All values below are estimates from a machine-learned model of what the named method would give, not calculations or measurements. Some random noise has been added.

The predicted pair dissociation energy (energy needed to split the neutral pair into isolated neutral defects) for H occupying one O site directly beside a single Ag interstitial in α-quartz SiO2, using surrogate HSE06, is 2.2 eV.
The entry for As at a site normally held by Te adjacent to Zr on the Te sublattice in monolayer MoTe2 records the surrogate HSE06 neutral-pair binding energy (positive when the pair is more stable than its separate neutral parts) as 1.3 eV.
Here the pair binding energy (energy of the isolated neutral defects minus that of the neutral pair) for a complex of one Sb atom in place of a host N atom and the N vacancy at nearest-neighbour separation in GaN (P63mc) is given by surrogate HSE06 as 1.1 eV.
Entry for a pair of adjacent defects in InP comprising interstitial Zn and Mn substituting for In: surrogate HSE06 pair binding energy (neutral charge states, negative if unbound) = about 0.78 eV.
System: InGaAs2 (P-4m2) with an interstitial Ag atom sitting right next to Sb occupying one In site; functional: surrogate HSE06; neutral-state binding energy: about 0.03 eV.
For O on the S sublattice and the C_S substitutional defect side by side in zinc-blende ZnS, surrogate HSE06 gives the binding energy (neutral pair relative to its separate neutral parts, positive if bound) as 0.25 eV.
